A fitted model's guesses:

1. Y$_2$Tl$_3$ (P4/m, no. 83), paired Tl-on-Y and Y-on-Tl antisites, charge: 0: ML-r²SCAN energy to exchange two nearby atoms 1.74 eV
2. Ag$_4$P$_3$Se$_4$ (P-1, no. 2): ML-r²SCAN+rVV10 mean electron effective mass 0.48 electron masses
3. bilayer PtI2: ML-r²SCAN+rVV10 (remark: this method failed a lab check) work of separation 0.313 J/m²
4. Mg2RuH4 (Cmcm): ML-r²SCAN hole mass 0.93 m_e